ML-r2SCAN predicts that the (10$\bar{1}$) face of Al$_4$CaCs$_4$O$_{23}$Si$_6$Sn in P1 has an ionization potential (IP) of 5.53 eV.

ML-r2SCAN+rVV10 with HSE06 band edges gives cubic ZrN(100) deposited on orthorhombic GdAlO$_3$(110) (remark: this method failed a lab check; 4f levels left out) a Schottky barrier to the conduction band of 2.11 eV.

ML-r2SCAN+rVV10 gives R-3m PdCoO2(01-12) on Pm-3m TlCl(110) (remark: this method failed a lab check) a work of separation W$_{sep}$ of 0.74 J/m².

ML-r2SCAN gives Co8Rh2Pt in C2/m a shear modulus of 91 GPa.

ML-r2SCAN+rVV10 gives Na(110) bonded to MgTiO$_3$(0001) (remark: this method failed a lab check) a work of separation W$_{sep}$ of 1.05 J/m².

ML-r2SCAN gives BaY2Ga6 in P6/mmm a formation energy of -0.67 eV atom⁻¹.

ML-r2SCAN+rVV10 gives melt-quenched amorphous SiPbBNbO$_x$ (Si:Pb:B:Nb = 50:26:14:10) (remark: a learned potential made the glass) a Young's modulus of 44.1 GPa.

ML-HSE06 gives Al on Ge's site in Ca2GeO4 in Pnma (remark: further charges may be stable) a charge-state transition level (-/0) referenced to the VBM of 1.43 eV.

ML-r2SCAN gives Sc5Al in P21/m a shear modulus of 38.2 GPa.

ML-r2SCAN predicts that B$_2$Co$_2$Fe$_6$Pt$_5$ in Cmcm has a bulk elastic modulus of 210 GPa.

ML-r2SCAN+rVV10 gives the cesium potassium bromide CsK$_2$Br$_3$ in P$\bar{3}$m1 a hole effective mass m$_h$* of 3.5 m₀.

ML-r2SCAN+rVV10 gives the strontium uranium neptunium sulfide Sr$_2$UNpS$_6$ in P2$_1$/c a formation energy of -2.13 eV atom⁻¹.

ML-r2SCAN predicts that the Sr-Y-Ir compound SrY$_3$Ir$_8$ in P3m1 has a bulk elastic modulus of 199 GPa.

ML-r2SCAN gives the Sr-Mg-Cu compound SrMg$_6$Cu$_6$ in Immm (remark: without LO-TO splitting) a highest Γ-point phonon frequency of 289 cm-1.

ML-r2SCAN gives the (201) face of terbium nickel silicide TbNiSi in Pnma a work function Φ of 3.39 eV.

ML-r2SCAN predicts that the terbium cobalt copper phosphide Tb$_2$Co$_3$CuP$_4$ in P$\bar{4}$m2 has a formation energy of -0.96 eV atom⁻¹.